At the ML-RPBE level, Cs3V8S12 (001) (No. 10) shows a DFT-RPBE H2O adsorption energy of -0.4 eV.
At the ML-RPBE level, TaPPt2 (001) (No. 59) shows an E_ads(O) from RPBE of 0.2 eV.
At the ML model of the study of adsorption in HSE06 (starting from r²SCAN+rVV10's structures) level, the (100) surface of Be2PoTe (P-4m2) shows an E_ads(S) from HSE06 of 0.0 eV.
According to ML-RPBE, Mn4GaC2P (0001) (No. 187) has a DFT-RPBE CH3 adsorption energy of 0.4 eV.
According to an ML model of the study of adsorption in HSE06 (starting from r²SCAN's structures), Ag4Zn5Al2 (10-1) (No. 10) has a H2O adsorption energy (HSE06) of -0.4 eV.
According to ML-r2SCAN meta-GGA, trivanadium pentoxide (001) (No. 15) has a r2SCAN-calculated adsorption energy E_ads for CH3 of 0.4 eV.
At the ML model of the study of adsorption in HSE06+D4 (starting from r²SCAN's structures) level, yttrium dialuminide (116) (No. 141) shows an adsorption energy ΔE_N calculated with HSE06+D4 of -1.9 eV.
At the ML-RPBE level, iridium trioxide (10-12) (No. 182) shows an E_ads(N) from RPBE of 1.6 eV.
At the ML model of the study of adsorption in HSE06 (starting from r²SCAN's structures) level, PdAuPb (001) (No. 63) shows an E_ads(C) from HSE06 of 4.5 eV.
According to ML-RPBE, Zr2Co2Si2C (001) (No. 12) has an E_ads(Cl) from RPBE of -1.9 eV.
At the ML-BEEF-vdW, on RPBE's structures level, NbVO5 (111) (No. 85) shows a H adsorption energy (BEEF-vdW) of -0.6 eV.
At the ML-RPBE level, La2NbAlPd2 (010) (No. 63) shows an E_ads(H) from RPBE of -0.4 eV.